Wherever a method is named below, the value is a machine-learned estimate of what it would give, not a calculation or measurement. Some random noise has been added.

When an interface between Pd2Si and SiGe(110) containing the Zn_i defect (remark: an idealized interface) is treated with ML-r2SCAN, the bulk-to-interface transfer energy (dopant energy at the best interface site minus that in the semiconductor) is -2.27 eV.
Turning to Au(111) in contact with Mo-ended MoB2(0001) (rhombohedral MoB2 structure) across an interface containing 5.5 atoms/nm² of F (remark: this method has passed no lab check, and failed one on pairs that react), the ML-r2SCAN+rVV10 work of separation amounts to 1.90 J/m².
[ML-r2SCAN] The segregation energy (final minus initial energy as the dopant leaves the semiconductor interior for the best interface site) for a single Pd interstitial sitting between the Al film and the Si(111) surface (remark: an idealized interface) is -2.52 eV.
As for a vacancy decorated with three Zn and one P on adjacent substitutional sites in germanium, the vacancy-dopant cluster binding energy (amount by which the neutral cluster lies below all its isolated neutral parts) with ML-HSE06 comes out at 4.2 eV.
Property: neutral complex binding energy; system: the nearest-neighbour pair of the Co interstitial and Mo at an interstitial site in Si; ML-HSE06 value: 1.1 eV.
ML-HSE06 predicts the pairing energy (isolated neutral defects minus neutral pair, positive if bound) for the S interstitial immediately neighbouring one Cl atom in place of a host O atom in GeO2 (P3121) to be about 2.50 eV.
Estimated total neutral-cluster binding energy for a complex of one vacancy and two Te on adjoining lattice sites in silicon (ML-HSE06): about 5.70 eV.
Going by ML-HSE06, the defect-pair binding energy (all species neutral, positive for attraction) for the Sc_i defect paired with a substitutional In atom at nearest-neighbour distance in Si should be 1.9 eV.
Method: ML-r2SCAN+rVV10; property: work of separation; structure: polar orthorhombic hafnia-type HfO2(210) coated with Nb(110), with Cl at a dose of 1.2e15 cm^-2 at the boundary (remark: this method failed a lab check: a work of adhesion's change between two substrates); value: 0.94 J/m².
For the total vacancy-dopant binding energy for a vacancy with two Si and two Al on neighbouring lattice sites in germanium (remark: all defects neutral), the ML-HSE06 value is about 0.94 eV.
The work of separation (relaxed, with the impurity staying on whichever surface gives the lower energy) that ML-r2SCAN+rVV10 assigns to the Tl(0001)/rhombohedral MoB2-type MoB2(01-12) interface after the addition of Cl at 1.50 monolayer coverage (remark: this method has passed no lab check, and failed one on pairs that react) is 2.4 J/m2.
Here the pair binding strength (energy by which the neutral pair lies below its separate neutral constituents) for a pair of adjacent defects in GaN (P63mc) comprising Cu at an interstitial site and La on the Ga sublattice is given by ML-HSE06 as 0.3 eV.
In this work, the full dissociation energy (cost of separating the cluster into a vacancy and individual dopants, all neutral) for the vacancy-dopant cluster S2TeV in Ge at the ML-HSE06 level is 7.0 eV.
The ML-r2SCAN number for the interface segregation energy (referenced to the dopant inside the semiconductor, negative if the best interface site attracts it) of vanadium at an interstitial site placed at the LaSi2-on-SiGe(110) interface (remark: an idealized interface) is -1.54 eV.
Based on ML-r2SCAN+rVV10, the relaxed separation work for the Ir(001)-on-β-gallia-type Al2O3(100) interface carrying S at a coverage of 3/4 ML (remark: this method failed a lab check: a work of adhesion's change between two substrates) is estimated at 0.5 J/m².
For the pair dissociation energy (energy needed to split the neutral pair into isolated neutral defects) of a complex of a substitutional Ca atom and the Mg-on-Ge substitution at nearest-neighbour separation in Ge, ML-HSE06 yields about 2.12 eV.
